Approximate values: calculated results with some random noise added.

The approximate HSE06 result for the energy of segregation to the interface from within Si₀.₇₅Ge₀.₂₅ of Se_Ge or Se_Si at the interface between Si and the Si₀.₇₅Ge₀.₂₅(001) substrate (1.66×10¹⁴ atoms/cm²) (remark: the alloy is an ordered stand-in) is 0.03 eV.
As for Be in place of Ge or Si at the interface of Si0.5Ge0.5 on Si(110) (1.19×10¹⁴ per cm²) (remark: the alloy is an ordered stand-in), the dopant segregation energy (interface minus Si bulk) with approximate HSE06 comes out at -0.6 eV.
At the approximate r²SCAN level, the dopant segregation energy (interface minus Si bulk) for Sb incorporated on Ge or Si sites at the boundary between the Si₀.₇₅Ge₀.₂₅ layer and the underlying Si(110) (1.19×10¹⁴ atoms/cm²) (remark: the alloy is an ordered stand-in) is -0.02 eV.
In this work, the dopant segregation energy (interface minus Ge bulk) for the GaAs/Ge(110) heterojunction with Sb replacing an interfacial Ge atom (1.46×10¹⁴ atoms/cm²) at the approximate r²SCAN level is -0.06 eV.
Approximate r²SCAN energy of segregation to the interface from within GaAs for Sc in place of Ga or In at the interface of In0.25Ga0.75As on GaAs(001) (0.78×10¹⁴ per cm²): about -0.28 eV.
The approximate r²SCAN result for the energy of segregation to the interface from within In₀.₅Ga₀.₅P of Mn_Al, Mn_Ga or Mn_In at the In₀.₅Al₀.₅P/In₀.₅Ga₀.₅P(001) interface (1.55×10¹⁴ atoms/cm²) is 0.04 eV.
With exchange and correlation described by approximate HSE06, the dopant segregation energy (interface minus Si bulk) for Tl_Ge or Tl_Si at the interface between Si and the Si₀.₇₅Ge₀.₂₅(001) substrate (1.66×10¹⁴ atoms/cm²) (remark: the alloy is an ordered stand-in) is -0.24 eV.
The approximate r²SCAN functional places the energy of segregation to the interface from within Si₀.₅Ge₀.₅ for Bi incorporated on Ge or Si sites at the boundary between the Si₀.₅Ge₀.₅ layer and the underlying Si(110) (0.6×10¹⁴ atoms/cm²) (remark: the alloy is an ordered stand-in) at 0.1 eV.
Density functional theory with approximate r²SCAN puts the energy of segregation to the interface from within GaAs for O in place of As at the interface of AlAs on GaAs(001) (1.56×10¹⁴ per cm²) (remark: a nearly equal site gives another shift) at about -1.02 eV.
Estimated energy of segregation to the interface from within AlAs for Al- or Ga-site B at the AlAs-on-GaAs(001) interface (1.56×10¹⁴ atoms/cm²) (approximate HSE06): -0.2 eV.
When Al- or Ga-site B at the AlAs-on-GaAs(001) interface (0.78×10¹⁴ atoms/cm²) is treated with approximate r²SCAN, the energy of segregation to the interface from within GaAs is about 0.04 eV.
Within approximate HSE06, the energy of segregation to the interface from within GaAs for Al₀.₅Ga₀.₅As on (001) GaAs with Sb substitution for As at the interface (1.56×10¹⁴ atoms/cm²) comes to about 0.02 eV.
The approximate r²SCAN value of the energy of segregation to the interface from within GaAs for In₀.₂₅Ga₀.₇₅As on (001) GaAs with Te substitution for As at the interface (0.78×10¹⁴ atoms/cm²) is -0.09 eV.
For the Si₀.₇₅Ge₀.₂₅/Si(001) heterojunction with F incorporated interstitially at the interface (1.69×10¹⁴ atoms/cm²) (remark: the alloy is an ordered stand-in), we find the approximate r²SCAN dopant segregation energy (interface minus Si bulk) to be -0.1 eV.
Approximate r²SCAN predicts the energy of segregation to the interface from within GaAs for Al₀.₅Ga₀.₅As on GaAs(001) with H incorporated interstitially at the interface (1.56×10¹⁴ atoms/cm²) to be about -0.1 eV.
